1. Ba4YBi2TaO12 [P2/m, monoclinic], (22-1)-oriented surface, from the bulk band edges: ML-HSE VBM depth below vacuum 5.30 eV
2. BaWMn2O6 [P63/mmc, hexagonal], (10-10)-oriented surface, from the bulk band edges: ML-HSE VBM depth below vacuum 4.74 eV
3. CrGe(NbO3)2 [R-3, rhombohedral], (0001)-oriented surface, from the bulk band edges: ML-r2SCAN+U VBM depth below vacuum 4.88 eV
4. KNa2MnCl6 [P1], (1-10) surface, from the bulk band edges: ML-r2SCAN+U+rVV10 VBM depth below vacuum 6.72 eV
5. Ga2TeAs4 [I4/m], (100) surface, from the bulk band edges: ML-HSE VBM depth below vacuum 5.39 eV
6. B2Se3 [P21/m, monoclinic], (10-1)-oriented surface, from the bulk band edges: ML-r2SCAN+rVV10 VBM depth below vacuum 5.32 eV
7. BaSiO3 [Pm-3m], (221) surface, from the bulk band edges: ML-r²SCAN VBM depth below vacuum 4.96 eV
8. ordered Ba0.25Ca0.75O [Cmmm, orthorhombic], (100)-oriented surface, from the bulk band edges: ML-HSE VBM depth below vacuum 4.28 eV
9. Sr3(AsO4)2 [R-3m], (01-15) surface, from the bulk band edges: ML-HSE VBM depth below vacuum 8.02 eV
10. PrTl3S6 [P21/m, monoclinic], (30-1)-oriented surface, from the bulk band edges: ML-r²SCAN (remark: 4f levels left out) VBM depth below vacuum 5.65 eV
11. Y2TiWO8 [C2, monoclinic], (10-1)-oriented surface, from the bulk band edges: ML-HSE VBM depth below vacuum 8.22 eV
12. Na12Lu7Ag3S4O14 [P2/c], (011) surface, from the bulk band edges: ML-r²SCAN VBM depth below vacuum 3.83 eV